Values estimated by a neural network for known or invented materials (not first-principles results):

tetragonal LaOF(001) on top of cubic ZnAl₂O₄(100) by ML-r2SCAN+rVV10 with HSE06 band edges -> VBM of LaOF relative to ZnAl₂O₄ 0.77 eV